fcc zinc, single gold impurity atom by ML-r²SCAN → heat of solution ΔH_sol from the pure element -0.14 eV
tantalum arsenide [P63/mmc, No. 194] by ML-r²SCAN → ρ(300 K) 30.3 uOhm cm
titanium molybdenum arsenide Ti2MoAs5 [P-6m2, No. 187] by ML-r2SCAN+rVV10 → predicted E_gap 0.00 eV
strontium palladium aluminum germanide Sr2Pd4AlGe3 [P-4m2, No. 115] by ML-r²SCAN → K0 94 GPa
TiS2/ML BiOBr by ML-r2SCAN+rVV10 with HSE06 band edges (remark: this method failed a lab check) → n-type Schottky barrier 1.07 eV
intermetallic LaY2Rh2Au3 [P1, No. 1] by ML-r²SCAN → E_form -0.83 eV per atom
silver gallium selenide AgGaSe [Pnma, No. 62], chlorine interstitial defect (Cl(i)) by an ML model of the study of a defect (r2SCAN+rVV10, against HSE06's band edges) (remark: further charges may be stable) → energy of formation of the defect with the Fermi energy at the gap centre, in the growth limit that favours it 1.72 eV
AlWO4 [C2/m], F on O's site by ML-HSE06 (remark: further charges may be stable) → donor level (+/0) above Ev 1.73 eV
KTaO3/Y0.5Bi0.5Sc0.25In0.75O3 on SrTiO3(001) by an ML model of a dielectric-dependent hybrid with spin–orbit coupling (remark: this method failed a lab check) → conduction band offset ΔEc (positive if lower in the first layer) 1.48 eV
melt-quenched amorphous YSiOxNy (Y:Si = 56:44, O:N = 86:14) by an ML model of a learned potential → density ρ 4.17 g/cm³
Sc3Ir4Ga [Pmmm] by ML-r²SCAN → plasma energy 2.08 eV
Si3N [P6222, No. 180] by ML-r²SCAN → K0 130 GPa